All results below come from a machine-learned surrogate that estimates what the named method would give; none is a calculation or measurement. Some random noise has been added.

For a sodium–copper defect pair (NaSi–CuSi) in zinc blende SiGe (ordered arrangement of the alloy atoms), we find the surrogate HSE06 hybrid DFT complex binding energy for neutral defects (positive = bound) to be 0.8 eV.
The best-site segregation energy (interface minus semiconductor interior) obtained with surrogate r2SCAN meta-GGA for Zn at a site normally held by Ge at the interface between Cd and Ge(001) (remark: an idealized interface) is about -0.5 eV.
Applied to Cd(0001)/B-terminated AlB2(0001) with B at 11.0 atoms per nm² between film and substrate (remark: this method has passed no lab check, and failed one on pairs that react), surrogate r2SCAN+rVV10 gives the relaxed separation work as 0.65 J m-2.
For the Sb_O-Zr_i complex in cuprite Cu2O, we find the surrogate HSE06 hybrid DFT binding energy (positive if they attract) (between neutral defects) to be 1.9 eV.
The entry for the Mo interstitial bound to a vacancy whose nearest neighbours include two Te in Si records the surrogate HSE06 hybrid DFT trapping energy (energy released when the neutral cluster binds one more neutral interstitial) as 2.0 eV.
Estimated interfacial segregation energy (energy at the preferred interface site, taking the semiconductor interior as zero) for C on a host lattice site sitting between the Pt3Si film and the SiGe(110) surface (remark: an idealized interface) (surrogate r2SCAN meta-GGA): -0.3 eV.
The surrogate r2SCAN meta-GGA impurity-modified work of separation for NiAl(110) on N-terminated Ta2N(-12-11) with 2.9e14 Mg atoms per square centimetre trapped beneath the film (remark: not checked against measurements) is 2.1 J m-2.
The short answer is that the surrogate HSE06 hybrid DFT attachment energy (one extra neutral interstitial joining a neutral cluster, positive if bound) for diamond cubic Si containing the Pt_i defect attached to the dopant-decorated vacancy Ga4V is 3.1 eV.
